- LaPtMgSn2 (P4/nmm, tetragonal): ML-r2SCAN elastic constant (C12) 47 GPa
- BaPdRhAs2 (I-4m2, tetragonal): ML-r2SCAN elastic constant (C12) 38 GPa
- Y2Ru4Fe3P (P4mm): ML-r2SCAN elastic constant (C12) 128 GPa
- Sr2MgPd4Cu3 (P-4m2, tetragonal): ML-r2SCAN elastic constant (C12) 58 GPa
- Sn3As2 (R-3m, rhombohedral): ML-r2SCAN elastic constant (C12) 32 GPa
- NbV2B4 (Immm, orthorhombic): ML-r2SCAN elastic constant (C12) 155 GPa
- ZrTiSbMo (P4/mmm, tetragonal): ML-r2SCAN elastic constant (C12) 128 GPa
- ScRh3Mg2 (P-3m1, trigonal): ML-r2SCAN elastic constant (C12) 97 GPa
- Zr2TaSn (P4/mmm, tetragonal): ML-r2SCAN elastic constant (C12) 103 GPa
- HfRh6Ga (P4/mmm, tetragonal): ML-r2SCAN elastic constant (C12) 176 GPa
- KSc2Co3Ir3 (P1, triclinic): ML-r2SCAN elastic constant (C12) 71 GPa
- MgAu2Cu (Fm-3m, cubic): ML-r2SCAN elastic constant (C12) 123 GPa
- Y2Zn3Au (Cm): ML-r2SCAN elastic constant (C12) 59 GPa
- SrGe4Ga2 (Cmmm, orthorhombic): ML-r2SCAN elastic constant (C12) 39 GPa
- Sr3LaPt2 (C2/m): ML-r2SCAN elastic constant (C12) 19 GPa
- KLiGeO3 (Pna21, orthorhombic): ML-r2SCAN elastic constant (C12) 34 GPa
- LuVSe2O2 (P-1, triclinic): ML-r2SCAN+rVV10 elastic constant (C12) 37 GPa
- YLiTeS (P21, monoclinic): ML-r2SCAN elastic constant (C12) 29 GPa
- La4HfCo5 (P4/mmm): ML-r2SCAN elastic constant (C12) 43 GPa
- Zr2Ni3 (Fdd2, orthorhombic): ML-r2SCAN elastic constant (C12) 131 GPa
- Sr2Mn4Ga3Ge (P-4m2): ML-r2SCAN elastic constant (C12) 19 GPa
- NbZn3Si2Pt5 (F-43m, cubic): ML-r2SCAN elastic constant (C12) 170 GPa
- Ba2VTaO6 (C2/c, monoclinic): ML-r2SCAN+U elastic constant (C12) 96 GPa
- BiYCrO6 (P-31c, trigonal): ML-r2SCAN elastic constant (C12) 142 GPa
- Hf4P5 (I4/m, tetragonal): ML-r2SCAN elastic constant (C12) 52 GPa
- BaNiCu (Pmma): ML-r2SCAN elastic constant (C12) 28 GPa
- TbCoGe (Pnma, orthorhombic): ML-r2SCAN elastic constant (C12) 40 GPa
- MgSiSn3Te6 (Immm, orthorhombic): ML-r2SCAN+rVV10 elastic constant (C12) 24 GPa
- chalcopyrite MgSnSb2: ML-r2SCAN elastic constant (C12) 36 GPa
- Ti10Ga6N (Imm2): ML-r2SCAN elastic constant (C12) 90 GPa
- Pt3ZnAl2 (P4/mmm, tetragonal): ML-r2SCAN elastic constant (C12) 155 GPa
- Ga4Al2O9 (P-3c1, trigonal): ML-r2SCAN+rVV10 elastic constant (C12) 185 GPa